Machine-learning estimates, not calculations

ferroelectric orthorhombic hafnium oxide, pair made of hafnium-site iron and nickel in an interstitial position by estimated HSE06 => E$_{bind}$ (positive = bound) for neutral defects 2.85 eV
4H-silicon carbide, pair made of silicon-site aluminum and nitrogen in an interstitial position by ML-estimated HSE06 => E$_{bind}$ (positive = bound) for neutral defects 1.83 eV
α-alumina in #167, pair made of aluminum-site carbon and oxygen-site sulfur by ML-HSE06 => E$_{bind}$ (positive = bound) for neutral defects 1.99 eV